Machine-learning estimates, not calculations

1. polar orthorhombic HfO2, Al_Hf substitution paired with lutetium at a hafnium site: surrogate HSE06 (remark: shallow levels aren't counted) ε(+2/+1) above the valence band maximum 0.39 eV